In place of calculations or measurements, all entries below give a machine-learned model's estimate of what the named method would yield. Some random noise has been added.

Turning to a single Zn vacancy immediately neighbouring one Re atom in place of a host Zn atom in zinc-blende ZnS, the ML-estimated HSE06 neutral binding energy (referenced to the two isolated neutral defects, positive if pairing is favoured) amounts to 4.10 eV.
We report the ML-estimated HSE06 pair binding energy for an extra W atom between lattice sites and substitutional P on the Sn site side by side in SnO (P4/nmm) (remark: all defects neutral) as about 0.2 eV.
The ML-estimated HSE06 data give the binding energy (energy released when two neutral defects form a neutral pair) for a defect pair in monolayer WS2 with the Co_W substitutional defect next to a single Ti atom replacing W as 0.9 eV.
Note that the ML-estimated HSE06 defect-defect binding energy for the Ti_i defect and the Zr-on-W substitution side by side in bulk 2H-WS2 (remark: all defects neutral) is 1.6 eV.
Checked the ML-estimated HSE06 pair stabilization energy (energy saved by combining two neutral defects into a neutral complex) for Br occupying one P site in the first coordination shell of the Sc interstitial in zinc-blende GaP and got 0.28 eV.
Here the pair dissociation energy (energy needed to split the neutral pair into isolated neutral defects) for the 1NN complex of one W atom in an interstitial position with interstitial Mn in AlN (P63mc) is given by ML-estimated HSE06 as 1.8 eV.
ML-estimated HSE06 puts the defect-pair binding energy for rutile SnO2 with the Ag-on-Sn substitution sitting right next to one Ta atom in place of a host Sn atom (remark: all defects neutral) at 2.4 eV.
